Approximate values from a learned model

ML-r2SCAN run on Sn3Mg3TeO12 [P1, #1] (remark: without LO-TO splitting) finished: ω_max(Γ) = 754 1/cm
ML-r2SCAN run on Th-Ti-Al-Cu compound ThTi3Al12Cu6 [Cmmm, #65] finished: predicted energy gap = 0.00 eV
ML-r2SCAN+rVV10 run on In2TlMg2IBr6 [Pna21, #33] (remark: without LO-TO splitting) finished: ω_max(Γ) = 274 1/cm
ML-optB86b-vdW run on CdZnSeS [R3m] finished: predicted energy gap = 0.87 eV
ML-r2SCAN run on Er(OH)Se [P3m1] finished: ion-clamped dielectric constant = 5.24
ML-r2SCAN+rVV10 with HSE06 band edges run on thorium monotelluride (110)/strontium dialuminate (100) contact (remark: this method failed a lab check) finished: Schottky barrier to the conduction band = 0.70 eV
ML-r2SCAN+rVV10 with HSE06 band edges run on LaKGeSe4 [P21, #4], K vacancy (VK) (remark: further charges may be stable) finished: acceptor ionization energy (0/-1) = 0.39 eV
ML-r2SCAN+rVV10 run on amorphous Ge0.34As0.15Te0.41Se0.1 (remark: a learned potential made the glass) finished: formation energy = 0.04 eV atom⁻¹
ML-r2SCAN+rVV10 run on Pm-3n Nb3Ge(110) on Pmn21 Te2SO7(010) (remark: this method failed a lab check) finished: work per unit area to separate the interface into two free surfaces = 2.36 J/m2
ML-r2SCAN run on Ti2Nb4C3S3 [C2/c] finished: enthalpy of formation = -1.13 eV atom⁻¹
ML-r2SCAN run on Ti3TeC [Cmcm], neutral C vacancy, C-rich finished: defect formation energy = 2.74 eV
ML-r2SCAN run on amorphous SiO2/HfO2 with a dipole layer of Be oxide (remark: a learned potential made the glass; this method failed a lab check; the HfO2 is largely crystalline) finished: Vt shift = 0.054 V
ML-r2SCAN and HSE06 run on AgF5 (silver fluoride) [P1, #1] finished: ion-clamped dielectric constant = 3.45
ML-RPBE run on Pb3UO6 (lead uranium oxide) [C2/c, #15], (10-1) surface finished: RPBE adsorption energy of H = -0.02 eV
ML-r2SCAN+rVV10 with HSE06 band edges run on titanium nitride (100)/magnesium antimonate (100) contact (remark: this method failed a lab check) finished: Schottky barrier to the conduction band = -0.16 eV
ML-r2SCAN+U run on In2BaAs2O7 [P21/c] finished: mh* = 4.5 m_0
ML-HSE06 + spin-orbit coupling run on aluminum arsenide/Zn0.875Cd0.125S0.3125Se0.6875 heterojunction, strained to GaAs (001) (remark: this method failed a lab check) finished: valence-band edge of AlAs above that of Zn0.875Cd0.125S0.3125Se0.6875 = 0.59 eV
ML-vdW-DF3-opt2 run on Lu4MgGe4 (lutetium magnesium germanide) [Pnma, #62] finished: enthalpy of formation = -0.77 eV atom⁻¹
ML-HSE06 + spin-orbit coupling run on Ge/Si0.46875Ge0.40625Sn0.125 on GaP(001) (remark: this method failed a lab check) finished: valence-band edge of Ge above that of Si0.46875Ge0.40625Sn0.125 = 0.20 eV
ML-r2SCAN+rVV10 run on amorphous Sb12Se88 (remark: a learned potential made the glass) finished: Young's modulus = 13.6 GPa
ML-r2SCAN run on Ga2CrAl4Sr4O16 [P21/c, #14] finished: bulk elastic modulus = 78 GPa
ML-r2SCAN run on Pt8Ga3Ge (platinum gallium germanide) [Pm, #6] finished: free-carrier plasma frequency = 3.57 eV
ML-HSE06 + spin-orbit coupling run on In0.3125Ga0.6875As0.875P0.125/InAs0.75P0.25 heterojunction, strained to AlAs0.4375Sb0.5625 (001) (remark: this method failed a lab check) finished: conduction-band edge of InAs0.75P0.25 above that of In0.3125Ga0.6875As0.875P0.125 = -0.11 eV
ML-r2SCAN+rVV10 run on cadmium(0001) on potassium magnesium fluoride (110) (cubic perovskite structure) (remark: this method failed a lab check) finished: reversible work per unit area to separate the interface into two free surfaces = 0.36 J/m2